ML-r2SCAN+rVV10 gives ordered AgSn0.5Si0.5S2 (space group Fmm2, #42) (at 300 kelvin) a frequency below which phonons contribute 90% of κL of 131 cm⁻¹.